Predictions of a model fitted to DFT for possibly hypothetical materials

Crystal & Symmetry & System & Method & Remark & Result \\
\hline
amorphous Zn46Ge30In24 oxide & - & - & ML-r2SCAN+rVV10 & a learned potential made the glass & mass density 5.56 g/cm3 \\
bilayer of Ca2CuO2Cl2 & - & - & ML-r2SCAN+rVV10 & this method failed a lab check & work of separation W_sep 0.308 J m-2 \\
PuS & R-3m & - & ML-r2SCAN+D4 & - & predicted E_g 0.00 eV \\
copper titanium sulfide (Cu2TiS3) & No. 12 & sulfur monovacancy & ML-r2SCAN with HSE06 band edges & further charges may be stable & trap level E_t − E_v (0/+) 0.81 eV \\
Hf-Cu-Al compound HfCuAl5 & No. 123 & - & ML-r²SCAN & - & free-carrier plasma frequency 5.66 eV \\
CrBaP2O7 & No. 2 & - & ML-r2SCAN+U and HSE06 & - & clamped-ion dielectric permittivity ε(∞) 2.78 \\
Rh3HgZr2Ca9N10(0001) surface & No. 194 & - & ML-r²SCAN & - & vacuum work function 3.34 eV \\
BaBiO4B & No. 12 & - & ML-r²SCAN & - & K_0 52 GPa \\
lanthanum silver nitride (La3AgN) & No. 63 & (010)-oriented surface & ML-r²SCAN & - & vacuum work function 2.88 eV \\
cesium chromium bromide (Cs3CrBr6) & No. 225 & - & ML-r2SCAN+U & - & E_f -1.66 eV per atom \\
lithium gallium nickel germanide (LiGa3NiGe) & No. 227 & - & ML-r²SCAN & - & orientation-averaged linear expansion coefficient α(300 K) 19.8 ppm/°C \\
a-Ta0.6Zn0.4O1.9 on InAs & - & - & ML-r2SCAN with hybrid band edges & a learned potential made the glass; this method failed a lab check & ΔE_c (Ta0.6Zn0.4O1.9 relative to InAs) 2.89 eV \\
Dy2Sc4B12O27 & P-1 & - & ML-r²SCAN & - & effective hole mass 8.8 m₀ \\
Ca(111)/KMgF3(110) & - & - & ML-r2SCAN+rVV10 & this method failed a lab check & W_sep 0.72 J m-2 \\
Cr3Sb5O16(221) surface & No. 9 & - & ML-r²SCAN & - & VBM depth below vacuum 5.90 eV \\
amorphous SrO-doped GeO2 (22 mol% SrO) & - & - & ML-r²SCAN & a learned potential made the glass & ΔE_form -2.31 eV per atom \\
amorphous Se81Sb11Si8 & - & - & an ML model of a learned potential & - & mass density 4.22 g/cm3 \\
P4/mmm Ba2Nb5O9(001) contact to P-3m1 Nd2O2S(0001) & - & - & ML-r2SCAN+rVV10 with HSE06 band edges & this method failed a lab check; 4f levels left out & barrier height Φ_Bn 1.02 eV \\
copper cadmium aluminum telluride (CuCd3AlTe5) & No. 1 & neutral tellurium monovacancy, tellurium-rich environment & ML-r²SCAN & - & formation energy 2.61 eV \\
C19H13Cl5O2 & Cc & - & ML-r2SCAN+rVV10 & - & effective hole mass 11.0 m₀ \\
lithium vanadium osmium silicide (LiVOsSi) & No. 216 & pair of Si_Os and Os_Si antisite defects, charge: 0 & ML-r²SCAN & - & formation energy of a pair of neighbouring anti-site defects 1.98 eV \\
WV & P4/nmm & (101) surface & ML-r²SCAN & - & specific surface energy 3.43 J m-2 \\
Ti3Pt5 on Ge(110) & - & - & ML-r²SCAN & - & interface energy 0.72 J m-2 \\
Cr-Rh-Pt compound CrRhPt4 & No. 70 & pair of Pt_Rh and Rh_Pt antisite defects, charge: 0 & ML-r²SCAN & - & formation energy of a pair of neighbouring anti-site defects -0.04 eV \\
Bi9Cu3Tl6Ta2Sr3S26 & No. 12 & - & ML-r2SCAN+rVV10 & - & effective hole mass 2.00 m₀ \\
CuAu(101)/SnO(001) & - & - & ML-r2SCAN+rVV10 & this method failed a lab check & W_sep 1.12 J m-2 \\
F-43m ZnTe(110) on C2/c LiTa3O8(110) & - & - & ML-r2SCAN+rVV10 with HSE06 band edges & - & valence-band edge of ZnTe above that of LiTa3O8 3.76 eV \\
K2PbTe2 & P63/mmc & - & ML-HSE & - & predicted E_g 1.62 eV \\
Ca3Au on AlGaN2(0001) & - & - & ML-r2SCAN with HSE06 band edges & this method failed a lab check & barrier height Φ_Bn 1.15 eV \\
Nb3Lu electrode on a-HfO2 & - & - & ML-r²SCAN & a learned potential made the glass; this method failed a lab check & effective work function (EWF) 3.43 eV \\
cesium tin phosphide (CsSnP3) & No. 166 & neutral tin monovacancy, tin-rich environment & ML-r2SCAN+rVV10 & - & formation energy 2.05 eV \\
RaThInP3 & Cmcm & C on P's site & ML-HSE & further charges may be stable & trap level E_t − E_v (-/0) 0.22 eV \\